Approximate values: calculated results with some random noise added.

With the approximate dielectric-dependent hybrid + spin-orbit coupling functional, the electron barrier from the first layer into the second for the SrZrO3–KNbO3 heterointerface, coherently strained to (001)-oriented SrSn0.75Ti0.25O3 (remark: this method failed a lab check: barrier for electrons) works out to about -2.5 eV.
Here the electron barrier from the first layer into the second for the In0.75Ga0.25As0.5625P0.4375–InAs heterointerface, coherently strained to (001)-oriented InAs is given by approximate HSE06 + spin-orbit coupling as about 0.1 eV.
Note on the Si0.34375Ge0.5625Sn0.09375–Si0.5625Ge0.4375 heterointerface, coherently strained to (001)-oriented Ge: electron barrier from the first layer into the second with approximate HSE06 + spin-orbit coupling is about -0.19 eV.
Q: What is the approximate dielectric-dependent hybrid + spin-orbit coupling electron barrier from the first layer into the second for the KTa0.5Nb0.5O3–Ba0.5Sr0.5HfO3 heterointerface, coherently strained to (001)-oriented PbSnO3 (remark: this method failed a lab check: barrier for electrons)? A: 2.4 eV.
The electron barrier from the first layer into the second for Si0.59375Ge0.40625/Si0.96875Sn0.03125 on Ge(001), according to approximate HSE06 + spin-orbit coupling, is about -0.20 eV.
Property: electron barrier from the first layer into the second; system: Si0.46875Ge0.53125/Ge on Si(001); approximate HSE06 + spin-orbit coupling value: about 0.2 eV.
When the Zn0.9375Cd0.0625Se–Hg0.0625Mg0.9375S heterointerface, coherently strained to (001)-oriented ZnS0.5Se0.5 is treated with approximate HSE06 + spin-orbit coupling, the electron barrier from the first layer into the second is 0.3 eV.
The approximate HSE06 + spin-orbit coupling electron barrier from the first layer into the second for the In0.5Ga0.5P–GaAs heterointerface, coherently strained to (001)-oriented GaAs is -0.3 eV.
The predicted electron barrier from the first layer into the second for the AlAs–Si0.09375Ge0.90625 heterointerface, coherently strained to (110)-oriented GaAs (remark: this method failed a lab check: barrier for electrons), using approximate HSE06 + spin-orbit coupling, is about 0.32 eV.
With the approximate dielectric-dependent hybrid + spin-orbit coupling functional, the electron barrier from the first layer into the second for the La0.5Y0.5ScO3–SrZr0.5Sn0.5O3 heterointerface, coherently strained to (001)-oriented SrZr0.5Sn0.5O3 (remark: this method failed a lab check: barrier for electrons) works out to about -0.20 eV.
The entry for the GaAs0.9375P0.0625–In0.4375Al0.4375Ga0.125P heterointerface, coherently strained to (001)-oriented GaAs records the approximate HSE06 + spin-orbit coupling electron barrier from the first layer into the second as about 0.27 eV.
We consider the InAs–In0.5Ga0.5As0.5625Sb0.4375 heterointerface, coherently strained to (110)-oriented InAs, for which the approximate HSE06 + spin-orbit coupling electron barrier from the first layer into the second is about 0.43 eV.
For a system consisting of the GaSb–In0.1875Al0.8125Sb heterointerface, coherently strained to (110)-oriented In0.4375Al0.5625Sb (remark: a layer has next to no gap), the approximate HSE06 + spin-orbit coupling electron barrier from the first layer into the second is about 0.79 eV.
This section concerns the Si0.6875Ge0.3125–Si0.9375Ge0.0625 heterointerface, coherently strained to (001)-oriented Si, whose electron barrier from the first layer into the second in approximate HSE06 + spin-orbit coupling is -0.2 eV.
As for the Al0.75Ga0.25Sb–InAs0.5625Sb0.4375 heterointerface, coherently strained to (001)-oriented GaSb (remark: a layer has next to no gap), the electron barrier from the first layer into the second with approximate HSE06 + spin-orbit coupling comes out at about -1.0 eV.
Next is In0.125Al0.5625Ga0.3125N/AlN on GaN(0001), where approximate HSE06 + spin-orbit coupling puts the electron barrier from the first layer into the second at 1.05 eV.
Entry for AlAs0.0625P0.9375/GaAs on GaAs(001): approximate HSE06 + spin-orbit coupling electron barrier from the first layer into the second = 0.52 eV.
